Machine-learning estimates, not calculations

Formula; Functional; Remark; W_sep [J/m^2]
cubic RhSi(111) on orthorhombic Cu2SnTe3(101); ML-predicted r2SCAN+rVV10; -; 1.91
R-3m PtCoO2(01-12) on Cmcm BaPd(111); ML-predicted r2SCAN+rVV10; -; 1.95
bcc W(100) on orthorhombic LiC(101); ML-predicted r2SCAN+rVV10; this method failed a lab check: work of separation; 2.85
C49 ZrSi2(001) on rhombohedral Bi2Te2Se(0001); ML-predicted r2SCAN+rVV10; this method failed a lab check: work of separation; 0.58